Estimates, from a fitted model

Columns: ML-estimated highest zone-center phonon frequency [cm⁻¹]; ML-estimated formation enthalpy [eV/atom]
SmSbO₄ (samarium orthoantimonate): 749 -2.66
As2 Ba1 Ca2: 206 -1.35
Br12 I2 Li4 Pb1 Pt2: 296 -0.92
Cs2 F6 Fe1 Ni1: 484 -2.68
H1 Na1 O5 P1 V1: 2117 -2.34
K1 Mo1 Na1 O4 (F4̄3m): 899 -2.20
VMo₀.₅W₀.₅O₅: 1034 -2.20
Br4 Cd1 K2 (P4/mmm): 186 -1.66
Co4N3: 662 0.00
Si1 V1: 493 -0.52
Gd4Bi2O9: 661 -2.91
Cs2FeCuC6N6: 1958 -0.08
Co₀.₅₆Cu₀.₄₄Fe₂O₄: 674 -1.55
EuAl2P2: 426 -1.01
Br6 Cd1 Tl4 (P4/mnc): 134 -0.92
Cl6 Na2 Pt1 (Fm3̄m): 348 -1.29